Within an ML model of the study of a defect (r2SCAN+rVV10, against HSE06's band edges), Te on P's site in InP (space group F-43m) (remark: further charges may be stable) is found to have a defect formation energy E$_f$ (E$_F$ at midgap, most favorable chemical potentials) of 0.09 eV. A silicon monovacancy in orthorhombic MgAl$_4$SiP$_6$ (space group C222, No. 21) (under the most favorable growth conditions for the defect) was studied in ML-r2SCAN with HSE06 band edges (remark: further charges may be stable), where its midgap formation energy equals 2.96 eV. Within an ML model of the study of a defect (r2SCAN, against HSE06's band edges), a substitutional magnesium impurity at the indium site in orthorhombic AgInS$_2$ (remark: further charges may be stable) is found to have a defect formation energy E$_f$ (E$_F$ at midgap, most favorable chemical potentials) of 0.50 eV. An interstitial hydrogen atom in rhombohedral Ca$_{18}$OsO$_{19}$ (space group R$\bar{3}$, No. 148) (under the most favorable growth conditions for the defect) was studied in ML-r2SCAN+rVV10 with HSE06 band edges (remark: further charges may be stable), where its midgap formation energy equals 1.48 eV.